ML-r2SCAN predicts that a dilute Ga solute in Mn (I-43m) has a heat of solution from its element of -0.76 eV.
ML-r2SCAN predicts that the V_Sc⁰ defect in Ag₂AlScSe₄ (I4̄) (Sc-rich) has a formation energy of 6.38 eV.
ML-vdW-DF-cx predicts that Ca₁₂Cr₅Sr₈ (Pmm2) has a formation energy of 0.15 eV per atom.
ML-HSE06 predicts that Si vacancy in La6Al2SiSe14 (P3) (remark: further charges may be stable) has a transition level above valence band (0/-1) of 1.19 eV.
ML-r2SCAN+rVV10 predicts that AsBS₄ (C2) has an electron effective mass of 0.87 electron masses.
ML-r2SCAN predicts that Sr₆Y₇ (R3̄m) has a formation energy of 0.11 eV per atom.
ML-r2SCAN gives Fe₆₁Co₁₇Mo₁₃B₉ metallic glass (remark: a learned potential made the glass) a density of 8.15 g/cm³.
ML-r2SCAN predicts that copper pyroarsenate (C2/m) has a bulk modulus of 94 GPa.
ML-r2SCAN+rVV10 with HSE06 band edges predicts that Sb₂Te₃ monolayer on a Ta₂Se electrode (remark: this method failed a lab check) has an electron barrier of -0.25 eV.
ML-r2SCAN+U gives B₃O₆Sc (P6₃/mmc) an electron effective mass of 1.40 electron masses.
ML-r2SCAN predicts that a-ZnO-In₂O₃-SnO₂-HfO₂ (34.3 mol% SnO₂, 18.3 mol% In₂O₃ and 5.9 mol% HfO₂, balance ZnO) (remark: a learned potential made the glass) has a static dielectric constant of 15.6.
ML-r2SCAN+rVV10 gives CLa₆Te₅ (C2/m) a bulk modulus of 60 GPa.
ML-r2SCAN+rVV10 with HSE06 band edges predicts that the Na_Ca defect in CCa₆Sb₂Se (P2₁/c) (in the growth limit that most favours this defect) (remark: further charges may be stable) has a formation energy with Fermi level in mid gap of 0.66 eV.
ML-r2SCAN+rVV10 gives amorphous Zr81Ca12P7 oxide (remark: a learned potential made the glass) a density of 4.98 g/cm³.
ML-r2SCAN predicts that W₄₄Zn₃₅Al₂₁ metallic glass (remark: a learned potential made the glass; the modulus is about 15% above a fully relaxed glass's) has a Young's modulus of 151 GPa.
ML-HSE06 on a learned potential's paths gives Be vacancy migration in BeCd₃S₄ (I4̄2m) (ion charge: 2, path: the easiest) a migration barrier of 1.86 eV.
ML-r2SCAN+rVV10 and HSE06 predicts that Cl₆In₂V (Fm3̄m) has a static dielectric constant of 25.3.
ML-r2SCAN gives the V_N⁰ defect in GaN₂Y (Fd3̄m) (N-rich) a formation energy of 2.23 eV.
ML-r2SCAN+rVV10 predicts that As₂Cs₃InS₄Si (R3m) (remark: without LO-TO splitting) has a highest zone-center phonon of 537 cm⁻¹.
ML-r2SCAN predicts that Mg₂Pt₄Si₃Ti (P4̄m2) has a plasma frequency of 2.90 eV.
ML-r2SCAN+U gives Cr and Sb on each other's sites in Ca₂CrO₆Sb (P2₁/c) (charge: 0) an energy to exchange two nearby atoms of 1.03 eV.
ML-HSE06 predicts that the V_Y defect in InN₂Y (I4̄2d) (remark: further charges may be stable) has a transition level above valence band (+1/0) of 1.59 eV.
ML-r2SCAN with HSE06's shift predicts that amorphous Ta₂O₅/Nb₂O₅-doped HfO₂ (4.9 mol% Ta₂O₅ and 4.9 mol% Nb₂O₅) (remark: a learned potential made the glass; this method failed a lab check) has an estimated Tauc gap of 4.55 eV.
ML-r2SCAN+rVV10 predicts that a-Al₂O₃-HfO₂-SiO₂ (30.7 mol% Al₂O₃ and 30.1 mol% SiO₂, balance HfO₂) (remark: a learned potential made the glass) has a density of 5.09 g/cm³.